| Compound | Space group | Case | Method | Remark | Result |
|---|---|---|---|---|---|
| Ba4Ir7RhO20 | #63 | - | ML-r²SCAN | - | plasma energy 1.0 eV |
| (01-1)-oriented Ba7Si2Te5Se3O3 surface | #2 | - | ML-r2SCAN+rVV10 | - | surface energy per unit area 0.5 J m-2 |
| Ni10Ag3Pt5 | P-62m | - | ML-r²SCAN | - | estimated band-gap energy 0.0 eV |
| amorphous Ti27In27Si27Ni19 oxide | - | - | ML-r2SCAN+rVV10 | a learned potential made the glass | density 4.5 g/cm^3 |
| (111)-oriented Li2CuSb surface | #216 | - | ML-r²SCAN | - | IP 2.7 eV |
| (0001)-oriented CaGa3N3 surface | #160 | - | ML-r²SCAN | - | IP 4.7 eV |
| Si0.88Al0.07La0.05O1.94 glass | - | - | ML-r2SCAN+rVV10 | a learned potential made the glass | Young modulus 67 GPa |
| CdHg2SbBr3 | #2 | - | ML-r2SCAN+rVV10 | - | electron effective mass m* 0.3 m₀ |
| Pr2O2Te(103) on Dy2O3(110) | - | - | ML-r2SCAN+rVV10 | this method failed a lab check | interfacial work of separation 1.3 J m-2 |
| TiAl(101) on LaB6(111) (calcium hexaboride structure) | - | - | ML-r2SCAN+rVV10 | this method failed a lab check | interfacial work of separation 2.5 J m-2 |
| Au/GaSb(110) interface | - | - | ML-r²SCAN | - | interfacial energy γ 0.4 J m-2 |
| EuIr2V9 | P6/mmm | V migration by the interstitial mechanism, path: the easiest | ML-r2SCAN on a learned potential's paths | - | migration energy barrier 0.5 eV |
| ordered BeTe0.25Se0.75 | #160 | temperature: 300 | ML-r2SCAN+rVV10 | - | average LTC at 300 K excluding isotope scattering, from r2SCAN Boltzmann transport calculations 76 W m-1 K-1 |
| (211)-oriented Fe3Au surface | #225 | - | ML-r²SCAN | - | workfunction 4.3 eV |
| WO3(001) on Ta6S(10-1) | - | - | ML-r2SCAN+rVV10 | this method failed a lab check | interfacial work of separation 2.6 J m-2 |
| CrSb2F | #139 | - | ML-r2SCAN+U | - | plasma energy 4.0 eV |
| FrGdO2 | #194 | - | ML-r²SCAN | - | estimated band-gap energy 3.1 eV |
| glassy Mo0.71As0.13B0.13P0.03 | - | - | ML-r²SCAN | a learned potential made the glass | density 9.0 g/cm^3 |
| Y2Se2S | #2 | - | ML-r2SCAN+rVV10 | - | modulus of rigidity (G) 30 GPa |
| ferroelectric orthorhombic ZrO2(100) on WSe2(0001) | - | - | ML-r2SCAN+rVV10 | this method failed a lab check | interfacial work of separation 0.4 J m-2 |
| MnPtAu | #216 | - | ML-GGA-PBEsol | - | room-temperature resistivity 8 μΩ-cm |
| SrZnBr4 | #60 | - | ML-r2SCAN and r2SCAN+rVV10 | - | static k value 7 |
| crystalline SbC–Al2O3 interface | - | - | ML-r²SCAN | a learned potential made the glass | work per unit area to separate the interface without relaxation 0.6 J m-2 |
| WIr3/AlGaN2(000-1) interface | - | - | ML-r²SCAN | - | interfacial energy γ 2.3 J m-2 |
| Sc4Hf5Ge8Se24 | #8 | T = 300 K | ML-r²SCAN | - | κ_L (isotopically pure) 1.8 W m-1 K-1 |
| (010)-oriented BaHf6N8 surface | #13 | - | ML-r2SCAN+rVV10 | - | workfunction 2.0 eV |
| amorphous Si74Sc18Mg8 oxide | - | - | ML-r²SCAN | a learned potential made the glass | estimated band gap including tail states 4.4 eV |
| TcCo3 | #139 | Tc_Co + Co_Tc antisite pair, charge: 0 | ML-r²SCAN | - | energy required to interchange two atoms on nearby lattice sites 0.3 eV |
| interface of Al0.0625Ga0.9375As0.0625Sb0.9375 with InAs on a (001) InP substrate | - | - | ML-HSE06 + SOC | this method failed a lab check | conduction band offset E_c(InAs) − E_c(Al0.0625Ga0.9375As0.0625Sb0.9375) -1.0 eV |
| Sc2Mn7Nb3B11 | #63 | - | ML-r²SCAN | - | plasma energy 2.0 eV |
| Ni5Ge3(100) on Sr2ZnN2(001) | - | - | ML-r2SCAN+rVV10 | this method failed a lab check | interfacial work of separation 1.9 J m-2 |
| Mn3Ti–Al2O3 interface | - | - | ML-r²SCAN | a learned potential made the glass; this method failed a lab check | gate electrode EWF 3.9 eV |